# Neural-network predictions for materials that may not exist

We ran ML-hybrid DFT (HSE06) on YTaO2 [Pnma] and found that its estimated band gap is 0.05 eV.
When a-ZrO2 with a Nb3Pt metal gate is calculated with ML-DFT (r2SCAN) (remark: a learned potential made the glass; this method failed a lab check), the effective work function is 3.98 eV.
We ran ML-hybrid DFT (HSE06) on substitutional N on the S site (N_S) in S4Sc2Sr [#62] (remark: further charges may be stable) and found that its transition level above valence band (+1/0) is 0.25 eV.
We ran ML-r2SCAN+rVV10 with HSE06 band edges on Fm-3m Al(111) on Pnma Ca2Ge(011), fit 2 (remark: this method failed a lab check) and found that its electron barrier is 0.52 eV.
When the CrGa2Y (1 3 1) surface [#65] is calculated with ML-DFT (r2SCAN), the adsorption energy of H by r2SCAN is -0.61 eV.
When the Si0.875Sn0.125/In0.375Al0.0625Ga0.5625P heterojunction, (110) orientation, at the in-plane lattice constant of Ge is calculated with ML-HSE06 with spin–orbit coupling (remark: this method failed a lab check), the electron barrier from the first layer into the second is 0.54 eV.
When Ca4Pd3Ag [P4/mmm] is calculated with ML-DFT (r2SCAN), the estimated band gap is 0.00 eV.
When Sn6Pd7Ga16 [P-3] is calculated with ML-DFT (r2SCAN), the bulk modulus is 89 GPa.
When Ga3N20O56Rh [#1] is calculated with ML-r2SCAN+rVV10, the bulk modulus is 17.1 GPa.
When the In0.5Ga0.5As0.9375P0.0625/CdS heterojunction, (001) orientation, at the in-plane lattice constant of InP is calculated with ML-HSE06 with spin–orbit coupling (remark: this method failed a lab check), the hole barrier from the first layer into the second is 1.34 eV.
We ran ML-r2SCAN with hybrid band edges on a-Al0.7Sn0.3O1.35 on top of 3C-SiC (remark: a learned potential made the glass; this method failed a lab check) and found that its electron barrier is 0.51 eV.
We ran ML-r2SCAN+rVV10 with HSE06 band edges on monolayer phosphorene on graphite (remark: this method failed a lab check) and found that its electron barrier is 0.74 eV.
When the C7NbSnZr7 (1 0 1) surface [#122] is calculated with ML-RPBE, the adsorption energy of H by RPBE is -0.87 eV.
When the (11-1) surface of Cs5Nb2O12 [C2/m] is calculated with ML-DFT (r2SCAN), the ionization potential is 4.37 eV.
We ran ML-r2SCAN+rVV10 on Au3PSn [#221] and found that its formation energy is 0.11 eV per atom.
When non-crystalline CaAlOxNy (Ca:Al = 64:36, O:N = 75:25) is calculated with ML-r2SCAN with HSE06's shift (remark: a learned potential made the glass; this method failed a lab check), the estimated Tauc gap is 3.62 eV.
When YN [I41/amd] is calculated with ML-hybrid DFT (HSE06), the electronic permittivity is 7.54.
We ran ML-DFT (r2SCAN) on SiO2/HfO2 (amorphous, oxide dipole layer with Ti/Yb = 75/25) (remark: a learned potential made the glass; this method failed a lab check; the HfO2 is largely crystalline) and found that its threshold shift is -0.066 V.
When the GaIr2Tb2 (0 1 0) surface [#15] is calculated with ML-DFT (r2SCAN), the work function is 3.55 eV.
When Er2Te4SO14 [P-1] is calculated with ML-DFT (r2SCAN) (remark: 4f levels left out), the estimated band gap is 4.04 eV.
When a LaPt2/c-BN(110) Schottky contact is calculated with ML-r2SCAN with HSE06 band edges (remark: this method failed a lab check), the electron barrier is 2.18 eV.
When Br2MoO7 [#8] is calculated with ML-r2SCAN+rVV10, the estimated band gap is 1.86 eV.
When Bi4P2O11 [P1] is calculated with ML-r2SCAN+rVV10, the mean electron effective mass is 1.12 electron masses.
We ran ML-r2SCAN+rVV10 on a Fm-3m RbBr(100)/F-43m BeTe(110) junction (remark: this method failed a lab check) and found that its work of separation is 0.12 J/m².